Ho4AlSb in C2/m by ML-DFT-r2SCAN -> ρλ product along the best axis 22 ×10⁻¹⁶ Ω m²
Zr₄In₂Cu₃AgRh₂ in P2₁/m, #11 by ML-DFT-r2SCAN -> reflectance (λ = 650 nm) 54 %